# Values estimated by a neural network for possibly hypothetical materials (not calculations)

Q: What does ML-r²SCAN give for Sr4P2O4(Te2O5)(TeO3)4 [No. 7]?
A: The electronic part of the relative permittivity at the r²SCAN level is 3.70.

Q: What does ML-r²SCAN give for Ca3Cu6SbAs3P2 [P-1]?
A: The K0 is 79 GPa.